Approximate values from a learned model (not simulated directly):

With ML-r2SCAN, we obtain for Al2PtRhSr (P4/nmm) an estimated E_g of 0.00 eV.
Calculations on a neutral platinum monovacancy (V_Pt) in TlPt2Ho (P6_3/mmc) (Pt-rich) with ML-r2SCAN yield a defect formation enthalpy ΔH_f of 0.98 eV.